PbBi2MgO6 in R3 was studied in ML-DFT-r2SCAN, where its effective mass of a hole (m*_h) equals 4.6 m₀.

Within ML-r2SCAN+rVV10, a two-layer MgSb2F12 slab (remark: this method failed a lab check) is found to have an ideal work of separation of 0.287 J m⁻².

TaNb2SeIBr3H3 in P-3m1 was studied in ML-r2SCAN+rVV10, where its enthalpy of formation equals -0.76 eV/atom.

An Au vacancy defect in Cs3KAu2H6 in P-3m1 (in the growth regime where the defect forms most readily) was studied in ML-r2SCAN with HSE06 band edges (remark: further charges may be stable), where its defect formation energy with E_F halfway between the VBM and CBM equals 1.20 eV.